| Compound | Space group | Functional | Optical absorption coefficient for vertical transitions at a wavelength of 589 nm [per μm] |
|---|---|---|---|
| K$_{4}$Mo$_{2}$SeS$_{3}$O$_{4}$ | P$\bar{1}$ | ML-r²SCAN+rVV10 shifted to the HSE06 gap | 0.0 |
| BeMn$_{3}$(PO$_{4}$)$_{3}$ | Imma | ML-r²SCAN+U shifted to the HSE06 gap | 6.3 |
| H2SrPbBr6 | R3 | ML-r²SCAN shifted to the HSE06 gap+SOC | 0.0 |
| Ac$_{2}$ScInS$_{6}$ | P2$_{1}$/c | ML-r²SCAN shifted to the HSE06 gap | 0.0 |
| RuO(SeO4) | Pnma | ML-r²SCAN shifted to the HSE06 gap | 3.1 |
| RbZnRhCl$_{6}$ | P312 | ML-r²SCAN+rVV10 shifted to the HSE06 gap | 0.0 |
| SrNbSi$_{2}$O$_{7}$ | C2 | ML-r²SCAN shifted to the HSE06 gap | 0.0 |
| NaCaTa2O6F | Imma | ML-r²SCAN shifted to the HSE06 gap | 0.0 |